Machine-learning estimates, not calculations

Within ML-estimated r2SCAN+rVV10, R-3m RbTbSe2(0001) on Fm-3m Na2Se(111) is found to have a work of separation of 0.46 J/m^2.